Output of a DFT surrogate for possibly hypothetical materials (not calculations).

1. WZr₃ [#63]: ML-PBEsol with spin–orbit coupling electrical resistivity at 300 K 87 uOhm cm
2. P-6m2 NbN(10-11) on I-42d CuGaTe2(103): ML-r2SCAN+rVV10 with HSE06 band edges (remark: this method failed a lab check) electron injection barrier 0.79 eV
3. SnIrAs [#31]: ML-PBEsol with spin–orbit coupling electrical resistivity at 300 K 38.5 uOhm cm
4. NaBr(100) on top of ZnSiAs₂(101): ML-r2SCAN+rVV10 with HSE06 band edges VBO (NaBr relative to ZnSiAs₂) -2.42 eV
5. Mn₃Mg₃SbAs₃ [#191]: ML-r2SCAN+rVV10 modulus of rigidity (G) 32.9 GPa
6. LiHoCdP2 [P3m1]: ML-r2SCAN m_e* 0.51 mₑ
7. Ag [#227], isolated Sr solute atom: ML-r2SCAN ΔH_sol (elemental solute reference) 0.17 eV
8. MoVO₄I [#129], (001) face: ML-r2SCAN+U surface formation energy 0.06 J/m^2
9. Au₄Pd₃YCa₅Ba₃ [#164]: ML-r2SCAN modulus of rigidity (G) 13.6 GPa
10. amorphous Hf₀.₉₆Si₀.₀₄O₂: ML-r2SCAN+rVV10 (remark: a learned potential made the glass) energy of formation from the elements -3.70 eV atom⁻¹
11. two-layer ZrTiSe₄ slab: ML-r2SCAN+rVV10 (remark: this method failed a lab check) work of separation W_sep 0.310 J/m^2
12. Au₂MoO₆ [#62], Mo/Au site exchange, charge: 0: ML-r2SCAN formation energy of a close antisite pair 2.46 eV
13. amorphous SnO₂/Ga₂O₃-doped ZnO (10.5 mol% SnO₂ and 4.7 mol% Ga₂O₃): ML-r2SCAN+rVV10 (remark: a learned potential made the glass) energy of formation from the elements -1.62 eV atom⁻¹
14. Mg2TiSi3O10 [C2/c], (20-1) surface: ML-r2SCAN ionisation energy 7.58 eV
15. cubic HfO₂(111) on top of BP(111)B, fit 2: ML-r2SCAN+rVV10 with HSE06 band edges VBO (HfO₂ relative to BP) -3.17 eV
16. Be₂PN₃ [#1]: ML-r2SCAN enthalpy of formation -1.12 eV atom⁻¹